Estimated by a model fitted to DFT

- wurtzite ZnO, C on O's site next to interstitial Co: surrogate HSE06 binding energy (positive if they attract) (C_O(0) + Co_i(+1) → C_O–Co_i(+1)) 1.27 eV
- diamond, complex of a Be_C substitution and substitutional In on the C sublattice: ML-HSE06 binding energy of the +1 complex 6.3 eV
- zinc-blende AlAs, O on As's site next to Ti on Al's site: ML-HSE06 binding energy (positive if they attract) (between neutral defects) 1.05 eV
- diamond-cubic Ge, In at a Ge site next to an extra, interstitial Na atom: ML-HSE06 binding energy of the neutral pair 1.17 eV
- molybdenite (MoS2) (P63/mmc), Mg_Mo-Cr_i complex: ML-estimated HSE06 binding energy of the neutral pair 3.65 eV
- hexagonal La2O3, nearest-neighbor pair of a Hf_La substitution and a B atom occupying a La site: surrogate HSE06 fixed-charge binding energy for B_La(+2) + Hf_La(+1) → B_La–Hf_La(+3) 0.37 eV
- zircon (ZrSiO4), Zn in place of one Si atom beside Fe in place of one Si atom: ML-estimated HSE06 binding energy (positive if they attract) (Fe_Si(+1) + Zn_Si(+1) → Fe_Si–Zn_Si(+2)) 0.22 eV
- beta-Ga2O3, Mn on Ga's site next to W on Ga's site: ML-estimated HSE06 binding energy when E_F lies at the conduction band's bottom 0.16 eV
- beta-Si3N4, one Fe atom in place of a host Si atom immediately neighbouring the N_i defect: surrogate HSE06 binding energy (positive if they attract) (Fe_Si(-1) + N_i(0) → Fe_Si–N_i(-1)) 1.21 eV
- zinc-blende GaAs, Li occupying one Ga site immediately neighbouring the N_As substitutional defect: surrogate HSE06 complex binding energy for total charge -1 0.69 eV
- α-quartz SiO2, Be atom occupying a Si site paired with a F interstitial: ML-predicted HSE06 fixed-charge binding energy for Be_Si(0) + F_i(0) → Be_Si–F_i(0) 1.95 eV
- alpha-SnO (P4/nmm), Hf at a Sn site paired with Ta on the Sn site: surrogate HSE06 binding energy for all-neutral constituents 0.07 eV